Machine-learning estimates, not calculations

## 3C-carborundum (F-43m), gallium incorporated on the carbon sublattice complexed with boron incorporated on the silicon sublattice (Ga_C–B_Si)
ML-HSE06 hybrid DFT results
pairing energy (EF at the CBM, positive means attraction): 0.29 eV

## rhombohedral perovskite lanthanum aluminium oxide, fluorine interstitial complexed with strontium incorporated on the aluminum sublattice (F_i–Sr_Al)
ML-estimated HSE06 hybrid DFT results
remark: shallow levels aren't counted
E(0/2-) - E_VBM: 1.32 eV

## zinc-blende gallium monoarsenide (F-43m), hafnium incorporated on the gallium sublattice complexed with an arsenic-on-gallium antisite defect (Hf_Ga–As_Ga)
ML-predicted HSE06 hybrid DFT results
remark: shallow levels aren't counted
E(2+/+) - E_VBM: 0.43 eV

## m-zirconium(IV) oxide, carbon interstitial complexed with germanium incorporated on the zirconium sublattice (C_i–Ge_Zr)
surrogate HSE06 hybrid DFT results
pairing energy (neutral pair from neutral constituents, positive means attraction): 1.56 eV

## beta-trisilicon tetranitride, silicon monovacancy complexed with gallium incorporated on the silicon sublattice (V_Si–Ga_Si)
ML-HSE06 hybrid DFT results
pairing energy ((Ga_Si–V_Si)′ formed from Ga_Si′ + V_Si×, positive means attraction): 0.26 eV

## diamond cubic elemental silicon, iron interstitial complexed with the cobalt interstitial (Fe_i–Co_i)
estimated HSE06 hybrid DFT results
pairing energy (EF at the VBM, positive means attraction): -0.18 eV

## zinc-blende cadmium(II) telluride (F-43m), interstitial sulfur (S_i) diffusion, q=+2
ML-predicted HSE06 hybrid DFT results
migration barrier: 0.77 eV

## cubic diamond (carbon), hydrogen interstitial complexed with a substitutional tellurium impurity (H_i–Te_C)
ML-predicted HSE06 hybrid DFT results
remark: shallow levels aren't counted
E(2+/+) - E_VBM: 0.17 eV